Estimates from a network trained on simulations for possibly hypothetical materials.

- AgWSi (space group Pnma), (210) surface: ML-RPBE H adsorption energy (RPBE) -0.4 eV
- Sc2S3 (scandium sesquisulfide) (space group Fddd, orthorhombic), Cl(S), in the growth that favours it most: ML-r2SCAN with HSE06 band edges (remark: further charges may be stable) formation energy for E_F in the middle of the band gap -0.5 eV
- Ba3Sc2P4 (space group Pnna, orthorhombic), Ba(P): ML-r2SCAN+rVV10 with HSE06 band edges (remark: further charges may be stable) (0/-1) defect level above the top of the valence band 1.5 eV
- interface of La0.5Y0.5Al0.25In0.75O3 with KTaO3, strained to LaInO3 (001): an ML model of a dielectric-dependent hybrid + spin-orbit coupling (remark: this method failed a lab check) valence band offset E_v(first layer) − E_v(second layer) -0.1 eV